* Ca4Mg3Sc4Ag4 (Cmcm): ML-DFT (r2SCAN) absorption of a small sphere in water (400 to 700 nm) 34.0 μm²/μm³
* Cu2Zn2In (C2/m): ML-DFT (r2SCAN) absorption of a small sphere in water (400 to 700 nm) 10.3 μm²/μm³
* La<sub>2</sub>P (Cmce): ML-r²SCAN+rVV10 absorption of a small sphere in water (400 to 700 nm) 22.1 μm²/μm³
* NaLi<sub>8</sub>Ca<sub>7</sub>Si<sub>7</sub>C<sub>12</sub> (P3): ML-DFT (r2SCAN) absorption of a small sphere in water (400 to 700 nm) 7.88 μm²/μm³
* AgNiGe (P6<sub>3</sub>mc): ML-DFT (r2SCAN) absorption of a small sphere in water (400 to 700 nm) 18.0 μm²/μm³
* Zn2NaSb (P4/mmm): ML-DFT (r2SCAN) absorption of a small sphere in water (400 to 700 nm) 11.5 μm²/μm³
* V<sub>6</sub>PtAu (Pm-3): ML-DFT (r2SCAN) absorption of a small sphere in water (400 to 700 nm) 10.9 μm²/μm³
* Sc6Pd5Ga (P4/m): ML-DFT (r2SCAN) absorption of a small sphere in water (400 to 700 nm) 26.5 μm²/μm³
* Ba<sub>2</sub>Au<sub>6</sub>Ge (P-3m1): ML-DFT (r2SCAN) absorption of a small sphere in water (400 to 700 nm) 22.5 μm²/μm³
* Au<sub>3</sub>Cu<sub>6</sub>Zn<sub>2</sub> (Im-3m): ML-DFT (r2SCAN) absorption of a small sphere in water (400 to 700 nm) 25.7 μm²/μm³
* Hf<sub>2</sub>NbAl<sub>3</sub>Au<sub>3</sub> (R3m): ML-DFT (r2SCAN) absorption of a small sphere in water (400 to 700 nm) 12.1 μm²/μm³
* ZrSb<sub>2</sub> (C2/m): ML-DFT (r2SCAN) absorption of a small sphere in water (400 to 700 nm) 9.4 μm²/μm³
* ThAl<sub>22</sub>Ni<sub>10</sub>Rh<sub>3</sub> (Cm): ML-DFT (r2SCAN) absorption of a small sphere in water (400 to 700 nm) 14.1 μm²/μm³
* Nb<sub>2</sub>CGa (P6<sub>3</sub>/mmc): ML-DFT (r2SCAN) absorption of a small sphere in water (400 to 700 nm) 10.7 μm²/μm³
* Zr3Zn3Cu7Rh (Amm2): ML-DFT (r2SCAN) absorption of a small sphere in water (400 to 700 nm) 15.0 μm²/μm³
* TiCrSi<sub>2</sub> (Pbam): ML-DFT (r2SCAN) absorption of a small sphere in water (400 to 700 nm) 12.4 μm²/μm³
* ScNb<sub>4</sub>N<sub>6</sub> (Cmcm): ML-DFT (r2SCAN) absorption of a small sphere in water (400 to 700 nm) 19.7 μm²/μm³
* DyTa<sub>4</sub>Hg<sub>5</sub> (Cmmm): ML-DFT (r2SCAN) absorption of a small sphere in water (400 to 700 nm) 13.9 μm²/μm³
* Ta<sub>3</sub>PtC<sub>2</sub> (P6<sub>3</sub>/mmc): ML-DFT (r2SCAN) absorption of a small sphere in water (400 to 700 nm) 14.4 μm²/μm³
* Sc<sub>6</sub>PSe<sub>3</sub>S<sub>2</sub> (C2/m): ML-DFT (r2SCAN) absorption of a small sphere in water (400 to 700 nm) 26.5 μm²/μm³
* Gd<sub>7</sub>CuRu<sub>35</sub>Pt<sub>4</sub> (P3m1): ML-DFT (r2SCAN) absorption of a small sphere in water (400 to 700 nm) 9.2 μm²/μm³
* La<sub>2</sub>AlSe (Cmcm): ML-r²SCAN+rVV10 absorption of a small sphere in water (400 to 700 nm) 25.8 μm²/μm³
* Ba<sub>3</sub>Pd<sub>7</sub>Ru<sub>2</sub> (R-3m): ML-DFT (r2SCAN) absorption of a small sphere in water (400 to 700 nm) 15.5 μm²/μm³
* Sc<sub>4</sub>Ta<sub>9</sub>Nb<sub>4</sub>Rh<sub>5</sub> (P6<sub>3</sub>/m): ML-DFT (r2SCAN) absorption of a small sphere in water (400 to 700 nm) 11.8 μm²/μm³
* La<sub>3</sub>Ni<sub>4</sub>Al<sub>2</sub> (C2/m): ML-DFT (r2SCAN) absorption of a small sphere in water (400 to 700 nm) 16.6 μm²/μm³
* Na<sub>6</sub>BSb<sub>4</sub> (C2/c): ML-r²SCAN+rVV10 absorption of a small sphere in water (400 to 700 nm) 15.0 μm²/μm³
* BiGa<sub>4</sub>Te<sub>3</sub> (I4/mmm): ML-r²SCAN+rVV10 absorption of a small sphere in water (400 to 700 nm) 10.9 μm²/μm³
* Ag<sub>3</sub>Rh<sub>2</sub>Ir<sub>3</sub> (Immm): ML-DFT (r2SCAN) absorption of a small sphere in water (400 to 700 nm) 10.3 μm²/μm³
* Zn<sub>4</sub>PtAl (C2/m): ML-DFT (r2SCAN) absorption of a small sphere in water (400 to 700 nm) 11.7 μm²/μm³
* Ti<sub>9</sub>Zn<sub>6</sub>Ga<sub>3</sub>NiPd<sub>2</sub>Rh<sub>6</sub> (Amm2): ML-DFT (r2SCAN) absorption of a small sphere in water (400 to 700 nm) 12.3 μm²/μm³
* UPt<sub>2</sub>Si<sub>2</sub> (Fmmm): ML-DFT (r2SCAN) absorption of a small sphere in water (400 to 700 nm) 15.4 μm²/μm³
* Dy3Cu4Al4 (Immm): ML-DFT (r2SCAN) absorption of a small sphere in water (400 to 700 nm) 19.6 μm²/μm³